Within ML-r2SCAN+U, YbMnSi2O7 (space group No. 5) is found to have a formation energy per atom of -3.0 eV atom⁻¹. Within ML-r2SCAN+rVV10, orthorhombic MoP2(010) on top of orthorhombic AlGaN2(010) [wurtzite (10-10)], coincidence cell 3 (remark: this method failed a lab check) is found to have a work of separation of 1.6 J/m2. the HfIr3–InAs(110) interface was studied in ML-r2SCAN with HSE06 band edges (remark: this method failed a lab check), where its Schottky barrier Φn equals -0.4 eV. Within ML-r2SCAN+rVV10, orthorhombic ZrGe2(021) on top of cubic CeO2(110) (remark: this method failed a lab check) is found to have a work of separation of 1.4 J/m2. Within an ML model of a dielectric-dependent hybrid + SOC, a Pb0.5Ba0.5HfO3/PbGe0.75Hf0.25O3 heterostructure, coherently strained to (001)-oriented SrTiO3 (remark: this method failed a lab check) is found to have a valence-band offset (Ba0.5Pb0.5HfO3 minus PbHf0.25Ge0.75O3) of -0.1 eV. Within ML-r²SCAN, VGaB (space group No. 139) is found to have a predicted band gap Eg of 0.0 eV. amorphous SiO2/HfO2 with an oxide layer of 50% Mo and 50% Ta was studied in ML-r²SCAN (remark: a learned potential made the glass; this method failed a lab check; the HfO2 is largely crystalline), where its Vt shift equals -0.29 V. a Ga0.1875In0.8125As/Ge0.46875Si0.53125 heterostructure, coherently strained to (001)-oriented In0.75Al0.25As was studied in ML-HSE06 + SOC (remark: this method failed a lab check), where its valence-band offset (In0.8125Ga0.1875As minus Si0.53125Ge0.46875) equals -0.4 eV. Within ML-r²SCAN, the PdAs2–O-terminated diamond(100) interface is found to have an interfacial energy per unit area (γ_int) of -0.9 J/m2. Within ML-r²SCAN, a dilute Se solute in Pt is found to have a solution energy E_sol (elemental solute reference) of 1.4 eV. melt-quenched amorphous B-W-Ta (40 at.% W and 8 at.% Ta, balance B) was studied in ML-r²SCAN (remark: a learned potential made the glass; the modulus is about 15% above a fully relaxed glass's), where its Young modulus equals 301 GPa. Y2GeO5 (10-1) (space group No. 14) (from the bulk band edges) was studied in ML-HSE06, where its IP equals 7.7 eV.